Formula	Symmetry	System	Theory	Remark	Result
In0.5Al0.0625Ga0.4375As/Ga0.5In0.5As heterostructure, pseudomorphic on InP0.875Sb0.125(001)	-	-	ML-HSE06 + SOC	this method failed a lab check	electron barrier from the first layer into the second -0.1 eV
Lu3Si5 on 3C-SiC(001)	-	-	ML-r2SCAN	-	interface energy 1.7 J/m²
MgCo	R-3m	-	ML-r2SCAN	-	energy of formation 0.1 eV/atom
Ba12Al14O33	I-4, tetragonal	300 K	ML-r2SCAN	-	isotopically pure lattice thermal conductivity 1.5 W/(m K)
Nd3NiGaS7	P6_3, hexagonal	-	ML-r2SCAN	-	shear modulus 33 GPa
elemental phosphorus (P)	P6_3/mmc, hexagonal	Al at infinite dilution	ML-r2SCAN	-	heat of solution from its element 0.2 eV
hexagonal MoTe2(0001) covered by orthorhombic SrSnO3(010)	-	-	ML-r2SCAN+rVV10 with HSE06 band edges	-	valence offset (film less substrate) -1.5 eV
CaMg2Cu9(0001) surface	P6_3/mmc, hexagonal	-	ML-r2SCAN	-	surface energy 1.3 J/m2
amorphous TaZrB (atomic ratio Ta:Zr:B = 47:28:25)	-	-	ML-r2SCAN	a learned potential made the glass	formation energy -0.1 eV/atom
Ga0.875In0.125As/Al0.75In0.25As heterostructure, pseudomorphic on GaAs(001)	-	-	ML-HSE06 + SOC	this method failed a lab check	hole barrier from the first layer into the second 0.4 eV
Au3Pd on amorphous HfO2	-	-	ML-r2SCAN	a learned potential made the glass; this method failed a lab check	effective work function 5.0 eV
SrMg7Zn11Se19	P2_1/c, monoclinic	-	ML-r2SCAN+rVV10, without spin-orbit coupling, over all directions	-	mean electron mass 0.20 m_e
LiBaYO3	Cmcm, orthorhombic	-	ML-HSE06	-	predicted band gap 4.6 eV
AgMgVO4	Pnma, orthorhombic	point defect W_{V}	ML-HSE06	further charges may be stable	transition level above valence band (+1/0) 3.0 eV
amorphous B–Ca–O (28.3 at.% B, 14.6 at.% Ca and 57.1 at.% O)	-	-	ML-r2SCAN+rVV10	a learned potential made the glass	density 2.6 g/cm³
Pd(AsF6)2	P-1	(001) surface, from the bulk band edges	ML-r2SCAN+rVV10	-	ionization energy 10.2 eV
C8H10CuNS	R3	-	ML-HSE06	-	predicted band gap 3.7 eV
SnTeO4	C2/c, monoclinic	point defect Te_{i}	ML-r2SCAN with HSE06 band edges	further charges may be stable	transition level above valence band (0/-1) 2.6 eV
CrGaFe24Cu2O31	P-3m1, trigonal	-	ML-r2SCAN+U	-	mean electron mass 3 m_e
SrGe2	P4332	(210) surface	ML-r2SCAN	-	surface energy 0.7 J/m2
tin in aluminum at 550 K	-	-	ML-r2SCAN	-	free energy of segregation to grain boundaries -0.7 eV
Pnnm RuSb2(010) on Pbca HfO2(001)	-	-	ML-r2SCAN+rVV10 with HSE06 band edges	-	valence offset (film less substrate) 3.6 eV
Au(001)/N-terminated Ti3AlN(001) stack	-	-	ML-r2SCAN+rVV10	this method failed a lab check	work of separation 2.8 J/m²
Rb3Sr7V3C4O14	C2/m, monoclinic	-	ML-r2SCAN	-	mean electron mass 3 m_e